Estimates, from a fitted model

For each compound: ML-estimated band gap [eV]; ML-estimated bulk modulus [GPa]; ML-estimated melting point [kelvin]; ML-estimated shear modulus [gigapascals]; ML-estimated mean atomic volume [Å³]
Zn(SbS3)2 (P4_2/mnm, tetragonal) is 1.68 33.8 834 18 22.7
CsScAs2O7 is 5.00 57 1472 32 16.13
CdSe0.9S0.1 (Fm-3m, cubic) is 1.81 66 1262 27 23.1
Ba2Al0.06B5.94O11 is 5.66 46.0 1215 24 12.06
calcium nitride bromide is 3.05 63 1735 41 20.5
Ba2Pd3Se8 is 1.05 36.5 1115 15 25.7
Ca4Co0.005Sn0.06Ge0.94S6 is 2.96 49.4 1536 25 23.0
CsSb2S3.25Se0.75 is 1.90 18.9 788 11 29.6
Al4CdAs4O is 1.81 79 1596 36 21.1
Eu0.6Sr0.4LiPSe4 (Ama2) is 1.96 29.3 1004 14 25.6
HgTiP2S8 is 1.78 21.3 888 12 23.5
Zn2Ge0.04Si0.96S4 is 3.62 58 1434 28 20.4
SnC4N6 is 3.87 21.3 602 11 16.12
ZnH4P2O8 is 6.66 39.8 716 23 10.05
BeNa2SnSe4 is 2.14 27.4 1027 12 24.5
Ag6PS4.95Se0.05Br is 1.99 43.9 943 11 21.3
La1.2Bi0.8O3 is 2.97 69 1736 35 17.20
Te0.7RuSe1.3 is 0.64 136 1617 90 19.02
GaAs0.9Sb0.1 is 1.13 72 1328 45 23.2
Zn0.2Ca1.8GeSb4S10 is 1.83 33.0 954 17 23.8
K0.96Rb0.04CeS2 (R-3m) is 2.53 42.3 1820 23 28.4
Bi3S4 is 1.10 37.9 1033 20 25.4
Na2CuH4S1.94Se0.06O10 is 3.39 41.1 720 21 10.18
Li2GeSe2 is 1.78 30.7 957 18 20.9
AgGa0.6In0.4Se2 is 1.55 48.4 1129 16 25.6
Co3PtB2Cl2O12 is 2.87 61 1053 31 12.33
Cr4Pb7Se13 is 0.42 48.7 1155 23 24.9
Pb0.4Ca0.27Cd0.03Sr0.3MoO4 (I41/a) is 3.56 74 1447 31 14.19
FeSiN2 is 2.00 200 1913 110 10.37
germanium diphosphide is 1.47 41.5 990 31 18.50
La3InGe0.5Se0.06S6.94 is 2.54 59 1551 27 24.1
MnNiRh2O6 is 1.07 198 1533 77 10.01